Learned estimates of DFT results for materials that may not exist (not simulated directly).

formula	symmetry	case	theory	result
ErPd2In7	Fmm2, No. 42	-	ML-r2SCAN	daylight through a 10 nm film 16.8 %
Li2HgSnCl6	R3, No. 146	-	ML-r2SCAN+rVV10	electron mass (in the ab plane) 1.19 m_e
CaIrAs	I4_1md, No. 109	-	ML-r2SCAN	rms Fermi velocity 3.88 ×10⁵ m/s
CVSe4	P2/c	-	ML-r2SCAN+U	mean phonon frequency 245 cm-1
BaCo8As4	C2/m, No. 12	-	ML-r2SCAN	volume 14.8 Å³ per atom
Y3Mn2Al9	Immm	-	ML-r2SCAN	interband ε2 (5 eV) 8.8
Sn3CrCu2	P4/mmm, No. 123	-	ML-r2SCAN	interband ε2 (0.5 eV) 78
Ca3Y2WO9	P-3m1	-	ML-r2SCAN	elastic constant (C13) 83 GPa
CeY3S6	P21/m	at 300 K	ML-r2SCAN	median speed (heat carriers) 2.59 km/s
Fr3Zn2H7	I4/mmm, No. 139	-	ML-r2SCAN with spin–orbit coupling	conduction spin splitting coefficient α 0.0000 eV Å
Hf2MnPd	P4/mmm, No. 123	-	ML-r2SCAN	states at Fermi level with spin-orbit coupling 0.508 per eV per atom
CrSnGeO6	P4_2nm, No. 102	-	ML-r2SCAN+U shifted to the HSE06 gap	refractive index at long wavelengths 2.30
Sr3Y4Al2Mo7O33	R-3	-	ML-r2SCAN	isochoric specific heat at 298 K 0.480 J/(g K)
InFeTe2	R-3m, No. 166	-	ML-r2SCAN	states at Fermi level 0.401 per eV per atom
Dy3BeCrSe7	P63	-	ML-r2SCAN	vibrational free energy (1000 K) -416 meV/atom
RbCsS	Pnma, No. 62	at a temperature of 300 K	ML-r2SCAN+rVV10	median lifetime (heat carriers) 5.6 ps